Estimates for ideal, clean interfaces

ZnS(110) [F-43m] covered by TaSb2(001) [C2/m] by ML-estimated r2SCAN+rVV10 (remark: this method failed a lab check: work of separation) → work of interfacial separation 1.61 J/m2
In(110) [I4/mmm] covered by Bi(01-12) [R-3m] by ML-estimated r2SCAN+rVV10 → work of interfacial separation 0.88 J/m2
GaF3(01-12) [R-3c] covered by ScAlN2(010) [Pmc21] [wurtzite (10-10)] by ML-estimated r2SCAN+rVV10 → work of interfacial separation 1.32 J/m2
K2Te(111) [Fm-3m] covered by TiSe(10-10) [P63/mmc] by ML-estimated r2SCAN+rVV10 (remark: this method failed a lab check: work of separation) → work of interfacial separation 0.19 J/m2